# Surrogate-model predictions for real and hypothetical materials (not simulated directly)

We ran ML-DFT (r2SCAN) on Hf$_{2}$TiGe$_{6}$ [P6/mmm, #191] and found that its elastic stiffness C33 is 209 GPa. We ran ML-DFT (r2SCAN) on Sr2CuSbO6 [Pmmm] and found that its elastic stiffness C33 is 234 GPa. We ran ML-r2SCAN+rVV10 on Sr6Li2Ag4Sb3P3 [P212121] and found that its elastic stiffness C33 is 86 GPa. When ThTe2 [I4/mcm] is calculated with ML-r2SCAN+rVV10, the elastic stiffness C33 is 108 GPa. We ran ML-DFT (r2SCAN) on Ca$_{16}$Al$_{3}$In$_{12}$Ga [P4/mmm, #123] and found that its elastic stiffness C33 is 52 GPa. We ran ML-DFT (r2SCAN) on ScCu4Ag2 [I4/mmm] and found that its elastic stiffness C33 is 189 GPa. We ran ML-DFT (r2SCAN) on Ca4As2O [I4/mmm] and found that its elastic stiffness C33 is 121 GPa. We ran ML-DFT (r2SCAN) on ZrRh$_{3}$In$_{2}$ [P6$_{3}$/mmc, #194] and found that its elastic stiffness C33 is 232 GPa. We ran ML-DFT (r2SCAN) on YScNiRu [P4mm] and found that its elastic stiffness C33 is 200 GPa. We ran ML-r2SCAN+rVV10 on Sr$_{3}$O$_{2}$Se [Immm, #71] and found that its elastic stiffness C33 is 120 GPa. When LaNiCuZn [R3m, #160] is calculated with ML-DFT (r2SCAN), the elastic stiffness C33 is 109 GPa. We ran ML-DFT (r2SCAN) on CuZrVPb$_{4}$ [Imma, #74] and found that its elastic stiffness C33 is 114 GPa.